Estimates for ideal, clean interfaces

{"compound": "Sr (111) on a Pd2Si (0001) (Fe2P structure) substrate", "method": "estimated r²SCAN+rVV10", "remark": "this method has passed no lab check, and failed one on pairs that react", "separation work [J/m2]": 2.06}
{"compound": "BaAg5 (11-21) on top of CuCl (110)", "method": "estimated r²SCAN+rVV10", "remark": "this method failed a lab check: work of separation", "ideal work of separation (W_sep) [J/m2]": 1.29}
{"compound": "Ru(0001) on B-ended ReB2(0001) (rhenium diboride structure)", "method": "estimated r²SCAN+rVV10", "remark": "this method has passed no lab check, and failed one on pairs that react", "separation work [J/m2]": 3.98}
{"compound": "CuSe2 (010) on top of CuAl (001)", "method": "estimated r²SCAN+rVV10", "ideal work of separation (W_sep) [J/m2]": 1.7}